According to ML-r2SCAN+rVV10 with HSE06 band edges, C2221 BaNb2O6(021) on Fd-3m Ge(100) has a valence band offset of BaNb₂O₆ with respect to Ge of -4.14 eV.
At the ML-r2SCAN+rVV10 with HSE06 band edges level, the RbH (100) (Fm-3m)/GaSe (0001) (P6₃/mmc) heterointerface shows a valence band offset of RbH with respect to GaSe of 0.94 eV.